Surrogate-model predictions

ML-estimated r2SCAN+rVV10 run on P6222 NbGe2(10-10) on Fm-3m Pd(111) finished: work of separation = 3.78 J m⁻²